# Approximate values from a learned model for materials that may not exist (not first-principles results)

We ran ML-r2SCAN+rVV10 with HSE06 band edges on GeS monolayer supported on AuAl2 (111) (remark: this method failed a lab check) and found that its electron barrier is 0.96 eV.
We ran ML-r2SCAN+rVV10 with HSE06 band edges on WSSe monolayer (Se side down) supported on TiN (100) (remark: this method failed a lab check) and found that its electron barrier is 0.27 eV.
When h-BN monolayer supported on In (001) is calculated with ML-r2SCAN+rVV10 with HSE06 band edges (remark: this method failed a lab check), the electron barrier is 2.61 eV.
When BiOI monolayer supported on CoSi2 (111) is calculated with ML-r2SCAN+rVV10 with HSE06 band edges (remark: this method failed a lab check), the electron barrier is 0.06 eV.
When GaSe monolayer supported on Rh (111) is calculated with ML-r2SCAN+rVV10 with HSE06 band edges (remark: this method failed a lab check), the electron barrier is 1.07 eV.
We ran ML-r2SCAN+rVV10 with HSE06 band edges on MoTe2 monolayer supported on AuAl2 (111) (remark: this method failed a lab check) and found that its electron barrier is 0.54 eV.
We ran ML-r2SCAN+rVV10 with HSE06 band edges on ZrS3 monolayer supported on Cu3Au (111) (remark: this method failed a lab check) and found that its electron barrier is 0.12 eV.
When monolayer HfS2 on ZrSiSe is calculated with ML-r2SCAN+rVV10 with HSE06 band edges (remark: this method failed a lab check), the electron barrier is 0.29 eV.
We ran ML-r2SCAN+rVV10 with HSE06 band edges on phosphorene monolayer supported on Os (0001) (remark: this method failed a lab check) and found that its electron barrier is 0.45 eV.
When MoSSe monolayer (Se side down) supported on Sc (10-10) is calculated with ML-r2SCAN+rVV10 with HSE06 band edges (remark: this method failed a lab check), the electron barrier is 0.88 eV.
We ran ML-r2SCAN+rVV10 with HSE06 band edges on PtS2 monolayer supported on VTe2 (remark: this method failed a lab check) and found that its electron barrier is 0.74 eV.
When arsenene monolayer supported on Tl (0001) is calculated with ML-r2SCAN+rVV10 with HSE06 band edges (remark: this method failed a lab check), the electron barrier is 0.49 eV.
When GaTe monolayer supported on ZrC (100) is calculated with ML-r2SCAN+rVV10 with HSE06 band edges (remark: this method failed a lab check), the electron barrier is 0.49 eV.
We ran ML-r2SCAN+rVV10 with HSE06 band edges on monolayer SnS on AuIn2(111) (remark: this method failed a lab check) and found that its electron barrier is 0.83 eV.
We ran ML-r2SCAN+rVV10 with HSE06 band edges on SnO monolayer supported on Ga (010) (remark: this method failed a lab check) and found that its electron barrier is 1.64 eV.
We ran ML-r2SCAN+rVV10 with HSE06 band edges on monolayer h-BN on NiAl(110) (remark: this method failed a lab check) and found that its electron barrier is 3.43 eV.